To the reader: each result here is what a machine-learned model estimates the named functional would give, not a calculation or measurement. Some random noise has been added.

Within surrogate r2SCAN+rVV10, the impurity-modified work of separation for the Ru(0001)/Pd-ended delafossite-type PdCoO2(0001) junction incorporating 6.3e14 S atoms per square centimetre (remark: this method has passed no lab check, and failed one on pairs that react) comes to 2.7 J/m2.
For Bi(0001) on BaO-ended BaTiO3(001) (cubic perovskite structure) with a sheet density of 5.4e14 Cl atoms per cm² between them (remark: not checked against measurements), the interfacial work of separation (both surfaces relaxed, impurity retained by the one that binds it more strongly) at the surrogate r2SCAN level of theory is 0.6 J/m2.
Result for an interface holding Mg at 1/4 monolayer coverage between TiN(001) and BaO-ended BaTiO3(001) (cubic perovskite structure) (remark: this method failed a lab check: a work of adhesion's change between two substrates), surrogate r2SCAN+rVV10 level, relaxed adhesion energy (work per area to split the interface, minimized over which surface keeps the impurity): 0.8 J/m².
If surrogate r2SCAN+rVV10 is used for a film of Mo(110) on Sr-ended orthorhombic perovskite-type SrHfO3(010) with F at an areal density of 1.5 nm^-2 at the interface (remark: this method failed a lab check: a work of adhesion's change between two substrates), the resulting relaxed separation energy per unit area is 1.3 J/m².
Using surrogate r2SCAN, we find that the relaxed interfacial work of separation for Pt3Sn(111)/O-ended delafossite-type PdCoO2(0001) with F at a coverage of 0.92 ML between film and substrate (remark: not checked against measurements) is 0.1 J/m².
The surrogate r2SCAN+rVV10 prediction for the work of adhesion (energy per area to part the interface into relaxed surfaces, leaving the impurity where the energy is lower) of an interface holding B at a dose of 4.1e14 cm^-2 between Ta(110) and HfO2(110) (polar orthorhombic hafnia structure) (remark: this method failed a lab check: a work of adhesion's change between two substrates) is about 2.4 J/m².
The relaxed work of separation (cost per unit area of detaching the film, with the impurity on the more favourable face) obtained with surrogate r2SCAN for a film of Ag(001) on Mo2N(001) (anti-anatase structure) with O at a coverage of 3/4 ML at the interface (remark: not checked against measurements) is about 0.8 J/m2.
